Estimates for ideal, clean interfaces

At the ML-r²SCAN+rVV10 level, the hexagonal ZnO(11-20)/tetragonal SrWO4(001) interface shows a work of separation of 1.3 J/m².
According to ML-r²SCAN+rVV10, the cubic LaH2(110)/cubic GaP(110) interface (remark: this method failed a lab check: work of separation) has a work of separation of 1.8 J/m².